According to ML-r2SCAN, the (001) surface of Rh5RbS8 (C2/m) (from the bulk band edges) has a valence band maximum below the vacuum level of 3.51 eV.
According to ML-HSE06, the (01-12) surface of Be2Sc4GeS10 (R-3) (from the bulk band edges) has a valence band maximum below the vacuum level of 6.60 eV.
At the ML-r2SCAN+rVV10 level, the (11-20) surface of MoW3Te4Se4 (P3m1) (from the bulk band edges) shows a valence band maximum below the vacuum level of 4.90 eV.
According to ML-r2SCAN+rVV10, the (100) surface of GaBa3Se4Br (Pnma) (from the bulk band edges) has a valence band maximum below the vacuum level of 5.73 eV.
According to ML-HSE06, the (110) surface of Ca2Si7O16 (P-4b2) (from the bulk band edges) has a valence band maximum below the vacuum level of 8.73 eV.
At the ML-HSE06 level, the (30-1) surface of Y3PrTe6 (P21/m) (from the bulk band edges) (remark: 4f levels left out) shows a valence band maximum below the vacuum level of 5.60 eV.
According to ML-HSE06, the (20-21) surface of Mg3P2 (P-3m1) (from the bulk band edges) has a valence band maximum below the vacuum level of 4.29 eV.
At the ML-HSE06 level, the (110) surface of Mn2La2O3S2 (I4/mmm) (from the bulk band edges) shows a valence band maximum below the vacuum level of 4.82 eV.
According to ML-HSE06, the (010) surface of Ba3InBi3 (Cmce) (from the bulk band edges) has a valence band maximum below the vacuum level of 3.17 eV.
According to ML-HSE06, the (02-21) surface of IrRuF6 (R-3) (from the bulk band edges) has a valence band maximum below the vacuum level of 7.66 eV.
At the ML-r2SCAN+rVV10 level, the (010) surface of ThTlLiS3 (Cmcm) (from the bulk band edges) shows a valence band maximum below the vacuum level of 5.19 eV.
At the ML-HSE06 level, the (100) surface of Zn3Cu6As4S12 (P1) (from the bulk band edges) shows a valence band maximum below the vacuum level of 5.59 eV.
At the ML-r2SCAN+U level, the (001) surface of Ni3Ti5CaO14 (C2/m) (from the bulk band edges) shows a valence band maximum below the vacuum level of 5.64 eV.
According to ML-r2SCAN, the (11-20) surface of TaAlLa3S7 (P63) (from the bulk band edges) has a valence band maximum below the vacuum level of 2.74 eV.
At the ML-HSE06 level, the (110) surface of V2Zn2O7 (Fd-3m) (from the bulk band edges) shows a valence band maximum below the vacuum level of 7.80 eV.
At the ML-HSE06 level, the (001) surface of Li2Zn3O4 (P-4m2) (from the bulk band edges) shows a valence band maximum below the vacuum level of 5.58 eV.
At the ML-r2SCAN+U level, the (11-20) surface of CsCu5O3 (R-3m) (from the bulk band edges) shows a valence band maximum below the vacuum level of 3.85 eV.
According to ML-r2SCAN+rVV10, the (001) surface of AgAsOSe (P21) (from the bulk band edges) has a valence band maximum below the vacuum level of 5.44 eV.
At the ML-r2SCAN level, the (111) surface of FeAlBa4Sb2O12 (C2/m) (from the bulk band edges) shows a valence band maximum below the vacuum level of 4.49 eV.
According to ML-HSE06, the (221) surface of AlGe4N5 (Cmc21) (from the bulk band edges) has a valence band maximum below the vacuum level of 5.80 eV.
According to ML-r2SCAN+rVV10, the (111) surface of Ga2SbAs (I-42d) (from the bulk band edges) has a valence band maximum below the vacuum level of 4.78 eV.
According to ML-r2SCAN, the (001) surface of CdZnSe2S3 (Pnma) (from the bulk band edges) has a valence band maximum below the vacuum level of 5.59 eV.
At the ML-HSE06 level, the (0001) surface of Zr3TeCl7 (P-3m1) (from the bulk band edges) shows a valence band maximum below the vacuum level of 5.04 eV.
According to ML-HSE06, the (010) surface of ZnMgLa2O5 (Cmc21) (from the bulk band edges) has a valence band maximum below the vacuum level of 6.36 eV.